Machine-learning estimates, not calculations

sphalerite (ZnS), extra F atom between lattice sites directly beside a single Te atom replacing S | ML-estimated HSE06 | binding energy with the Fermi level at the valence band's top: 0.74 eV
3C-SiC, substitutional Mg on the C sublattice diffusing with a C vacancy, q = -1 | surrogate r2SCAN | migration enthalpy: 5.35 eV
C, As in interstitial configuration, q = 0, diamond-cubic | estimated r2SCAN | migration enthalpy: 4.35 eV
bixbyite Y2O3, C at an O site next to Ca at an Y site | ML-estimated HSE06 | binding energy of the -2 complex: -0.32 eV
diamond-cubic Ge [Fd-3m], Zn atom occupying a Ge site beside an In_Ge substitution | ML-estimated HSE06 (remark: shallow levels aren't counted) | position of the -2/-3 level above the VBM: 0.61 eV
HfZrO4 [Pc], substitutional cadmium on the zirconium sublattice beside calcium substituting for zirconium, an ordered alloy | ML-predicted HSE06 (remark: shallow levels aren't counted) | ε(-1/-2) − E_V: 1.29 eV
anatase (TiO2), W at a site normally held by Ti and La at a site normally held by Ti on neighbouring sites | ML-estimated HSE06 (remark: shallow levels aren't counted) | +3/+2 level relative to the VBM: 0.71 eV
bulk 2H-MoS2, Zn atom occupying a Mo site paired with a missing S atom | estimated HSE06 | energy released by the reaction Zn_Mo(-1) + v_S(0) → Zn_Mo–v_S(-1): 1.22 eV
hexagonal La2O3, Sb on La's site next to Te on O's site | ML-HSE06 | binding energy (positive if they attract) (Sb_La(0) + Te_O(0) → Sb_La–Te_O(0)): 1.15 eV
α-Al2O3, Al on O's site next to interstitial O | ML-HSE06 (remark: shallow levels aren't counted) | position of the +5/+4 level above the VBM: 1.43 eV
silicon, nearest-neighbor pair of substitutional platinum on the silicon sublattice and silver at a silicon site | surrogate HSE06 (remark: shallow levels aren't counted) | 0/-1 level below the conduction band minimum: 0.52 eV
beta-Ga2O3 [C2/m], P on Ga's site next to interstitial O | estimated HSE06 (remark: shallow levels aren't counted) | +2/0 thermodynamic level (from VBM): 2.24 eV
SiGe, ordered as zinc blende (the real alloy is random), K on Ge's site next to Sr on Si's site | ML-predicted HSE06 | neutral-state association energy: 1.88 eV
polar orthorhombic HfO2, Hf on the O sublattice and the N_O substitutional defect on neighbouring sites | surrogate HSE06 | binding energy (positive if they attract) (Hf_O(-2) + N_O(-1) → Hf_O–N_O(-3)): 0.09 eV
wurtzite ZnO, single Co interstitial immediately neighbouring substitutional Ga on the Zn site | surrogate HSE06 | binding energy (positive if they attract) (between neutral defects): -0.65 eV
In0.5Ga0.5As, with In and Ga in alternate (001) planes (the real alloy is mostly random), tin in place of one gallium atom next to a chlorine interstitial | ML-predicted HSE06 | binding energy (positive if they attract) (between neutral defects): 0.71 eV
wurtzite GaN, complex of an iron interstitial and a nickel interstitial | ML-estimated HSE06 | binding energy (positive if they attract) (Fe_i(+1) + Ni_i(0) → Fe_i–Ni_i(+1)): 0.39 eV
crystalline InGaZnO4, with Ga and Zn ordered in rows, complex of an Y_Ga substitution and yttrium on the indium site | ML-predicted HSE06 | Fermi-level-dependent binding energy at the conduction band's bottom: 0.05 eV
2H-AlN, As_N-V_Al pair | surrogate HSE06 | binding energy of the -3 complex: 1.55 eV
bulk 2H-WSe2, complex of Te on the Se site and a Fe interstitial | ML-estimated HSE06 | energy lowering upon pairing, Te_Se(0) + Fe_i(+1) → Te_Se–Fe_i(+1): -0.04 eV
bulk hexagonal BN, vacant nitrogen site beside calcium on the boron site | surrogate HSE06 (remark: shallow levels aren't counted) | 0/-1 thermodynamic level below the CBM: 1.23 eV
zinc-blende GaSb [F-43m], manganese at a gallium site next to an extra, interstitial fluorine atom | ML-estimated HSE06 | association energy for Mn_Ga(0) + F_i(+1) → Mn_Ga–F_i(+1): 0.25 eV
In2O3 [Ia-3], vacancy-mediated Mo_In (V_In partner) in the 0 charge state, bixbyite | ML-predicted HSE06 | migration barrier: 3.1 eV
romarchite (SnO), C_O-Ga_Sn pair | ML-estimated HSE06 | binding energy (positive if they attract) (C_O(+4) + Ga_Sn(-1) → C_O–Ga_Sn(+3)): 2.05 eV
orthorhombic Si2N2O, Be_Si-O_N pair | ML-HSE06 (remark: shallow levels aren't counted) | -1/-3 ionization level above the VBM: 6.57 eV
fluorite CaF2, Mo_Ca-Na_i pair | surrogate HSE06 | binding energy with pair and constituents neutral: 1.88 eV
zircon-type HfSiO4, complex of the Cu interstitial and substitutional Sr on the Hf site at nearest-neighbour separation | surrogate HSE06 | binding energy associated with Sr_Hf(-1) + Cu_i(+2) → Sr_Hf–Cu_i(+1): 2.17 eV
2H-WS2, Mn_W-Zn_W pair | estimated HSE06 (remark: shallow levels aren't counted) | 0/-1 ionization level above the VBM: 0.23 eV
monoclinic ZrO2, carbon in place of one oxygen atom paired with an extra, interstitial sodium atom | surrogate HSE06 | stabilization energy of the pair in C_O(+4) + Na_i(+1) → C_O–Na_i(+5): -0.27 eV
zinc-blende InP [F-43m], single Y atom replacing In and an interstitial N atom side by side | ML-HSE06 | binding energy of the pair in charge state +1: 0.38 eV
garnet Y3Al5O12, N atom at an interstitial site [-3] | ML-predicted r2SCAN | migration barrier: 1.45 eV
ZnSe [F-43m], migration of interstitial Pd, zinc-blende, charge +2 | ML-predicted r2SCAN | rate-limiting migration barrier: 0.61 eV